Estimated by a model fitted to DFT

Task: estimate the surrogate r2SCAN+rVV10 result for a film of L10 MnPt(001) on α-Al(100).
Answer: work of separation 5.04 J m-2

Task: estimate the surrogate r2SCAN+rVV10 result for I41md NbAs(103) on Fm-3m Pb(100).
Answer: work of separation 1.05 J m-2

Task: estimate the surrogate r2SCAN+rVV10 result for the N-terminated tungsten carbide-structured TaN(10−12)–Pd(111) interface (remark: this method has passed no lab check, and failed one on pairs that react).
Answer: work of separation 2.41 J m-2

Q: What does surrogate r2SCAN+rVV10 give for Fm-3m LaMg3(111) on Fm-3m Na2S(110) (remark: this method failed a lab check: work of separation)?
A: The work of separation is 0.94 J m-2.

Q: What does surrogate r2SCAN+rVV10 give for a film of hexagonal ZnO(0001)A on trigonal MgCl2(0001)?
A: The work of separation is 0.52 J m-2.

Q: What does surrogate r2SCAN+rVV10 give for a film of cementite-type Cr3C(001) on rhombohedral RbErO2(10-14) (remark: this method failed a lab check: work of separation)?
A: The work of separation is 1.45 J m-2.

Task: estimate the surrogate r2SCAN+rVV10 result for a film of rhombohedral Ni3C(01-12) on cubic CaO(100) (remark: this method failed a lab check: work of separation).
Answer: work of separation 1.47 J m-2

Q: What does surrogate r2SCAN+rVV10 give for a film of CsCl-type TmTl(110) on orthorhombic ScAlO3(001) (remark: this method failed a lab check: work of separation)?
A: The work of separation is 2 J m-2.

Task: estimate the surrogate r2SCAN+rVV10 result for the TiSi-terminated Ti5Si3(10−11)–Be(0001) interface (remark: this method has passed no lab check, and failed one on pairs that react).
Answer: work of separation 2.6 J m-2

Q: What does surrogate r2SCAN+rVV10 give for a film of NaCl-type LaBi(100) on rhombohedral LiRhO2(10-14) (remark: this method failed a lab check: work of separation)?
A: The work of separation is 1.74 J m-2.

Q: What does surrogate r2SCAN+rVV10 give for a film of cubic MgAu(110) on tetragonal CuAl2(101)?
A: The work of separation is 2.07 J m-2.

Task: estimate the surrogate r2SCAN+rVV10 result for the WO3(001)–V(110) interface (remark: this method failed a lab check: a work of adhesion's change between two substrates).
Answer: work of separation 3.12 J m-2

Q: What does surrogate r2SCAN+rVV10 give for a film of fluorite-type PtIn2(111) on hexagonal NiAs(10-10)?
A: The work of separation is 1.36 J m-2.

Task: estimate the surrogate r2SCAN+rVV10 result for a film of perovskite KMgH3(110) on orthorhombic ZrGeTe4(010).
Answer: work of separation 0.54 J m-2

Task: estimate the surrogate r2SCAN+rVV10 result for a film of α-Ga(111) on chalcopyrite AgGaTe2(110) (remark: this method failed a lab check: work of separation).
Answer: work of separation 0.84 J m-2

Q: What does surrogate r2SCAN+rVV10 give for C2/m CuAl(001) on I41/amd Sn(110)?
A: The work of separation is 1.93 J m-2.

Task: estimate the surrogate r2SCAN+rVV10 result for Cr(110) on OsB2(210) (ruthenium diboride structure) (remark: this method has passed no lab check, and failed one on pairs that react).
Answer: work of separation 4.09 J m-2

Task: estimate the surrogate r2SCAN+rVV10 result for a film of hexagonal C(0001) on cubic CdSe(100) (remark: this method failed a lab check: work of separation).
Answer: work of separation 0.28 J m-2

Q: What does surrogate r2SCAN+rVV10 give for Fd-3m LaMg2(111) on F-43m AlSb(110) (remark: this method failed a lab check: work of separation)?
A: The work of separation is 1.76 J m-2.

Task: estimate the surrogate r2SCAN+rVV10 result for Pm-3m YB6(111) on P63/mmc Nb2GaC(0001).
Answer: work of separation 3.63 J m-2

Task: estimate the surrogate r2SCAN+rVV10 result for a film of tetragonal Fe2B(101) on hexagonal Re(0001).
Answer: work of separation 4.5 J m-2

Q: What does surrogate r2SCAN+rVV10 give for Ti(0001) on RuO2(110) (rutile structure) (remark: this method has passed no lab check, and failed one on pairs that react)?
A: The work of separation is 7.17 J m-2.

Q: What does surrogate r2SCAN+rVV10 give for a film of D8m V5Si3(100) on perovskite CaSnO3(001) (remark: this method failed a lab check: work of separation)?
A: The work of separation is 3.34 J m-2.

Q: What does surrogate r2SCAN+rVV10 give for R32 Ni3Se2(10-11) on P4/nmm InBi(001)?
A: The work of separation is 0.57 J m-2.